Machine-learning estimates (not calculations)

When Ca6Ti3Mn8Cu2Pb9O35 (Pmm2) is calculated with ML-r²SCAN+U, the predicted bandgap energy is 0.76 eV.
We ran ML-r²SCAN on F5Ir19P12 (P-62m) and found that its predicted bandgap energy is 0.00 eV.
When Ir3Sb (Pmmn) is calculated with ML-r²SCAN, the predicted bandgap energy is 0.00 eV.
When Rb2Zn3SiP4 (C222) is calculated with ML-r²SCAN+rVV10, the predicted bandgap energy is 0.72 eV.